Values estimated by a neural network.

When TaAl2O5 in P1 (at a temperature of 300 K) is calculated with ML-r2SCAN+U, the isotopically pure lattice thermal conductivity is 10.7 W/(m K).
When V3Tl2BO12 in Pnma (temperature: 300) is calculated with ML-r²SCAN, the mean lattice thermal conductivity with one isotope of each element at 300 K by the Boltzmann equation in r2SCAN is 1.09 W/(m K).
When Zn12CuTlS14 in P1 is calculated with ML-r²SCAN, the mean lattice thermal conductivity with one isotope of each element at 300 K by the Boltzmann equation in r2SCAN is 9.7 W/(m K).
When AlZnSbTe in R3m is calculated with ML-r2SCAN+rVV10, the mean lattice thermal conductivity with one isotope of each element at 300 K by the Boltzmann equation in r2SCAN is 16.9 W/(m K).
When AlBaBO4 in P1 (at a temperature of 300 K) is calculated with ML-r²SCAN, the isotopically pure lattice thermal conductivity is 2.53 W/(m K).
When Zn2CdHgTe4 in I-42m is calculated with ML-r²SCAN, the mean lattice thermal conductivity with one isotope of each element at 300 K by the Boltzmann equation in r2SCAN is 2.18 W/(m K).
We ran ML-r²SCAN on TaAg3Se3S in R3m (at a temperature of 300 K) and found that its isotopically pure lattice thermal conductivity is 1.52 W/(m K).
We ran ML-r²SCAN on Al4SmC3N in P21/m (at a temperature of 300 K) and found that its isotopically pure lattice thermal conductivity is 9.4 W/(m K).
We ran ML-r2SCAN+rVV10 on magnesium indium sulfide in P-3m1 (at a temperature of 300 K) and found that its isotopically pure lattice thermal conductivity is 9.0 W/(m K).
When SbP4O12 in P-1 (at a temperature of 300 K) is calculated with ML-r²SCAN, the isotopically pure lattice thermal conductivity is 1.50 W/(m K).
We ran ML-r²SCAN on Sn3In3AcSe9S3 in Cc and found that its mean lattice thermal conductivity with one isotope of each element at 300 K by the Boltzmann equation in r2SCAN is 0.47 W/(m K).
When GaSmO3 in R-3c (at a temperature of 300 K) is calculated with ML-r²SCAN, the isotopically pure lattice thermal conductivity is 3.00 W/(m K).
When Ga5GeAs3O in P1 is calculated with ML-r2SCAN+rVV10, the mean lattice thermal conductivity with one isotope of each element at 300 K by the Boltzmann equation in r2SCAN is 10.3 W/(m K).
When ScAlSe3 in P63 (at 300 K) is calculated with ML-r2SCAN+rVV10, the isotopically pure lattice thermal conductivity is 3.9 W/(m K).
We ran ML-r2SCAN+rVV10 on Ge(SO4)2 in C2/c and found that its mean lattice thermal conductivity with one isotope of each element at 300 K by the Boltzmann equation in r2SCAN is 2.77 W/(m K).
When FeCaF5 in P21/c is calculated with ML-r²SCAN, the mean lattice thermal conductivity with one isotope of each element at 300 K by the Boltzmann equation in r2SCAN is 1.55 W/(m K).